Estimates for ideal, clean interfaces

According to surrogate r²SCAN+rVV10, Ti-terminated TiB₂ (0001) with a Ni (001) overlayer (remark: this method has passed no lab check, and failed one on pairs that react) has an interface separation energy of 5.93 J m⁻².

At the surrogate r²SCAN+rVV10 level, a hexagonal Ti₂InN (101̄0)/orthorhombic CaSO₄ (100) junction (remark: this method failed a lab check: work of separation) shows a work of separation per unit area of 0.39 J m⁻².

According to surrogate r²SCAN+rVV10, a hexagonal LiPd (0001)/ε-GaSe (0001) junction (remark: this method failed a lab check: work of separation) has a work of separation per unit area of 0.94 J m⁻².

At the surrogate r²SCAN+rVV10 level, Cmcm YGe3(001) on P-3m1 CaMg2Bi2(0001) (remark: this method failed a lab check: work of separation) shows a work of separation per unit area of 1.06 J m⁻².

At the surrogate r²SCAN+rVV10 level, a hexagonal Tb (101̄0)/orthorhombic Ni₂Ge (101) junction shows a work of separation per unit area of 3.41 J m⁻².

According to surrogate r²SCAN+rVV10, Pm-3m BaNbO3(100) on Pm-3m HfIr3(100) has a work of separation per unit area of 3.99 J m⁻².

According to surrogate r²SCAN+rVV10, a cubic SrTl (100)/hexagonal WN (0001) junction has a work of separation per unit area of 3.88 J m⁻².

At the surrogate r²SCAN+rVV10 level, a β-Ta₂N (0001)/α-Ti₃SiC₂ (0001) junction shows a work of separation per unit area of 6.22 J m⁻².